# Values estimated by a neural network for materials that may not exist

ML-DFT-PBEsol run on tetragonal Ga4MoPd3 (I4/mmm, #139) finished: bulk elastic modulus = 176 GPa